Task: estimate the ML-r2SCAN+rVV10 result for Sn₃LaSiP₃S₁₂ (P1) (absolute temperature 300 K).
Answer: isotopically pure lattice thermal conductivity 0.58 W/(m K)

Q: What does ML-DFT-r2SCAN give for Ba₂As₂S₅ (Cmcm) (absolute temperature 300 K)?
A: The isotopically pure lattice thermal conductivity is 0.80 W/(m K).

Task: estimate the ML-DFT-r2SCAN result for niobium dioxide fluoride (Pm) (absolute temperature 300 K).
Answer: isotopically pure lattice thermal conductivity 4.7 W/(m K)

Task: estimate the ML-DFT-r2SCAN result for Cu₂GeO₄ (Pnma) (temperature: 300).
Answer: mean lattice thermal conductivity with one isotope of each element at 300 K by the Boltzmann equation in r2SCAN 9.3 W/(m K)

Q: What does ML-r2SCAN+U give for Ni₄V₉O₂₇ (Cmce) (absolute temperature 300 K)?
A: The isotopically pure lattice thermal conductivity is 3.9 W/(m K).

Task: estimate the ML-DFT-r2SCAN result for TlLiO₂ (R-3m) (absolute temperature 300 K).
Answer: isotopically pure lattice thermal conductivity 2.39 W/(m K)

Task: estimate the ML-DFT-r2SCAN result for AlZn₂AuS₄ (P1).
Answer: mean lattice thermal conductivity with one isotope of each element at 300 K by the Boltzmann equation in r2SCAN 1.35 W/(m K)

Q: What does ML-r2SCAN+rVV10 give for Cu4HfTe4 (P-43m) (temperature: 300)?
A: The mean lattice thermal conductivity with one isotope of each element at 300 K by the Boltzmann equation in r2SCAN is 3.7 W/(m K).

Q: What does ML-DFT-r2SCAN give for ordered Ga₀.₁₂₅Al₀.₈₇₅P (Pmc2₁)?
A: The mean lattice thermal conductivity with one isotope of each element at 300 K by the Boltzmann equation in r2SCAN is 47 W/(m K).

Q: What does ML-r2SCAN+rVV10 give for ScFe₂SbS₅ (P2₁)?
A: The mean lattice thermal conductivity with one isotope of each element at 300 K by the Boltzmann equation in r2SCAN is 1.43 W/(m K).

Q: What does ML-DFT-r2SCAN give for ScPS (Pnma) (temperature: 300)?
A: The mean lattice thermal conductivity with one isotope of each element at 300 K by the Boltzmann equation in r2SCAN is 7.6 W/(m K).

Q: What does ML-DFT-r2SCAN give for Ba₅As₈ (C2/m)?
A: The mean lattice thermal conductivity with one isotope of each element at 300 K by the Boltzmann equation in r2SCAN is 0.92 W/(m K).

Q: What does ML-DFT-r2SCAN give for Y₄InAgS₈ (P-42m)?
A: The mean lattice thermal conductivity with one isotope of each element at 300 K by the Boltzmann equation in r2SCAN is 1.59 W/(m K).

Q: What does ML-DFT-r2SCAN give for LiNCl (P4/nmm) (absolute temperature 300 K)?
A: The isotopically pure lattice thermal conductivity is 2.57 W/(m K).

Q: What does ML-DFT-r2SCAN give for Cu₄Cd₃Zn₂O₉ (Cmc2₁)?
A: The mean lattice thermal conductivity with one isotope of each element at 300 K by the Boltzmann equation in r2SCAN is 3.8 W/(m K).

Task: estimate the ML-DFT-r2SCAN result for KPTeO₆ (P312).
Answer: mean lattice thermal conductivity with one isotope of each element at 300 K by the Boltzmann equation in r2SCAN 8.2 W/(m K)

Q: What does ML-DFT-r2SCAN give for ZnSr₂O₃ (Pnma) (absolute temperature 300 K)?
A: The isotopically pure lattice thermal conductivity is 4.1 W/(m K).

Q: What does ML-DFT-r2SCAN give for magnesium orthogermanate (Imma)?
A: The mean lattice thermal conductivity with one isotope of each element at 300 K by the Boltzmann equation in r2SCAN is 21.3 W/(m K).

Q: What does ML-r2SCAN+rVV10 give for VBeNaO₄ (I-4) (absolute temperature 300 K)?
A: The isotopically pure lattice thermal conductivity is 4.8 W/(m K).

Q: What does ML-DFT-r2SCAN give for Cd2Fe2O5 (P-1)?
A: The mean lattice thermal conductivity with one isotope of each element at 300 K by the Boltzmann equation in r2SCAN is 3.10 W/(m K).

Q: What does ML-r2SCAN+rVV10 give for SnGa₄Se₈ (R3m)?
A: The mean lattice thermal conductivity with one isotope of each element at 300 K by the Boltzmann equation in r2SCAN is 2.52 W/(m K).

Q: What does ML-DFT-r2SCAN give for SrTe2O6 (P312) (temperature: 300)?
A: The mean lattice thermal conductivity with one isotope of each element at 300 K by the Boltzmann equation in r2SCAN is 2.60 W/(m K).

Task: estimate the ML-DFT-r2SCAN result for Nd₂CuS₂O₁₄Te₂ (P-1) (absolute temperature 300 K).
Answer: isotopically pure lattice thermal conductivity 1.77 W/(m K)

Task: estimate the ML-DFT-r2SCAN result for InCdF₅ (P1) (absolute temperature 300 K).
Answer: isotopically pure lattice thermal conductivity 1.61 W/(m K)

Q: What does ML-DFT-r2SCAN give for KHgI3·H2O (Pna21) (at 300 K)?
A: The isotopically pure lattice thermal conductivity is 0.35 W/(m K).

Task: estimate the ML-r2SCAN+U result for NiCoW₂O₆ (C2) (absolute temperature 300 K).
Answer: isotopically pure lattice thermal conductivity 7.4 W/(m K)

Q: What does ML-DFT-r2SCAN give for Sr₉Ge₄O (I4₁/acd) (absolute temperature 300 K)?
A: The isotopically pure lattice thermal conductivity is 0.79 W/(m K).

Q: What does ML-r2SCAN+U give for melilite-type MnBa₂Si₂O₇ (absolute temperature 300 K)?
A: The isotopically pure lattice thermal conductivity is 2.58 W/(m K).

Q: What does ML-DFT-r2SCAN give for NiRb₂O₃ (Cmcm)?
A: The mean lattice thermal conductivity with one isotope of each element at 300 K by the Boltzmann equation in r2SCAN is 1.93 W/(m K).

Task: estimate the ML-DFT-r2SCAN result for Pd₃SiO₈ (P2₁/c).
Answer: mean lattice thermal conductivity with one isotope of each element at 300 K by the Boltzmann equation in r2SCAN 29.4 W/(m K)

Task: estimate the ML-r2SCAN+rVV10 result for Sr₃BO₃As (P6₃/mmc).
Answer: mean lattice thermal conductivity with one isotope of each element at 300 K by the Boltzmann equation in r2SCAN 3.22 W/(m K)

Task: estimate the ML-r2SCAN+rVV10 result for TaCs₃Te₄ (Pnma) (temperature: 300).
Answer: mean lattice thermal conductivity with one isotope of each element at 300 K by the Boltzmann equation in r2SCAN 0.240 W/(m K)